# Approximate values from a learned model for real and hypothetical materials

We ran ML-r2SCAN+rVV10 on a Hf4ZrN5(121) slab [I4/m, no. 87] and found that its surface energy σ is 2.01 J/m^2.
When the point defect V_K[0] in K9Hg5TlTe5 [P42/m, no. 84] (K-rich) is calculated with ML-r2SCAN+rVV10, the defect formation energy is 2.25 eV.